Compound & Symmetry & Functional & Remark & Result \\
\hline
magnesium silicon nitride (MgSiN$_2$) & R-3m & ML-HSE06 & - & predicted energy gap 5.74 eV \\
GaAs0.3125Sb0.6875/In0.1875Al0.75Ga0.0625As on In0.3125Al0.6875P(001) & - & ML-HSE06 + SOC & this method failed a lab check & valence band offset ΔE$_v$ (positive if lower in In$_{0.1875}$Al$_{0.75}$Ga$_{0.0625}$As) 1.26 eV \\
RhAsTe & Pbca & ML-r²SCAN & - & electron effective mass 0.66 m0 \\
Sb$_2$SiS$_5$ & C2/c & ML-r²SCAN and r²SCAN+rVV10 & - & high-frequency dielectric constant 6.81 \\
P63/mmc Li3P(10-10) on I-42d CuPN2(110), fit 4 & - & ML-r²SCAN+rVV10 with HSE06 band edges & - & valence band offset ΔE$_v$ (positive if lower in CuPN$_2$) 0.56 eV \\
NbPd2Se3 & P21/m & ML-r²SCAN+rVV10 & - & modulus of rigidity (G) 17.5 GPa \\
AuAl2I9 & C2/m & ML-r²SCAN+U & - & electron effective mass 1.86 m0 \\
Y5Be2Se2 & Cmce & ML-r²SCAN & - & predicted energy gap 0.00 eV \\